Predictions of a model fitted to DFT for known or invented materials.

Task: estimate the ML-r2SCAN result for LiIr$_2$Si (R$\bar{3}$m).
Answer: interband ε2 (0.75 eV) 14.9

Task: estimate the ML-r2SCAN result for ScNb$_2$B$_6$ (P$\bar{4}$m2).
Answer: interband ε2 (0.75 eV) 36.3

Q: What does ML-r2SCAN give for CaSc$_2$AlO (P4/mmm)?
A: The interband ε2 (0.75 eV) is 3.54.

Task: estimate the ML-r2SCAN result for Mg5Sc3Zn6InAu6 (I4mm).
Answer: interband ε2 (0.75 eV) 63

Q: What does ML-r2SCAN give for Y$_6$Mg$_3$Al$_8$Ga$_4$Pd$_9$ (Cmmm)?
A: The interband ε2 (0.75 eV) is 51.0.

Q: What does ML-r2SCAN give for ZrNb$_2$Tc (Fm$\bar{3}$m)?
A: The interband ε2 (0.75 eV) is 49.3.

Task: estimate the ML-r2SCAN result for Y$_2$AlN (P6$_3$/mmc).
Answer: interband ε2 (0.75 eV) 14.8

Q: What does ML-r2SCAN+rVV10 give for Ce$_2$SbBr$_6$ (Pnma)?
A: The interband ε2 (0.75 eV) is 1.01.

Q: What does ML-r2SCAN give for CaPt2P2 (P4/nmm)?
A: The interband ε2 (0.75 eV) is 31.5.

Q: What does ML-r2SCAN+rVV10 give for La$_3$Tb$_2$MgSn$_{15}$ (P$\bar{6}$)?
A: The interband ε2 (0.75 eV) is 84.

Task: estimate the ML-r2SCAN result for TmAl$_4$V$_6$In$_3$Pt (P4/nmm).
Answer: interband ε2 (0.75 eV) 34.5

Task: estimate the ML-r2SCAN result for BaPd$_2$GaAl (I4mm).
Answer: interband ε2 (0.75 eV) 43.4

Task: estimate the ML-r2SCAN result for HfSc$_2$Mn$_4$Al$_2$ (P$\bar{4}$3n).
Answer: interband ε2 (0.75 eV) 43.3

Task: estimate the ML-r2SCAN result for Ca$_3$TiPt$_2$N (Immm).
Answer: interband ε2 (0.75 eV) 20.4

Q: What does ML-r2SCAN give for Pt$_2$PdZn (P4/mmm)?
A: The interband ε2 (0.75 eV) is 43.8.

Task: estimate the ML-r2SCAN result for Sr$_4$In$_3$Cd (Pmm2).
Answer: interband ε2 (0.75 eV) 22.2